Within ML-r²SCAN+rVV10, Ba2(AsO4)F (C2/m) is found to have a conduction-band effective mass of 0.51 m0.

Within ML-r²SCAN+U, the (11-20) surface of CaMnCd3F10 (R-3m) is found to have a surface energy of 0.59 J m-2.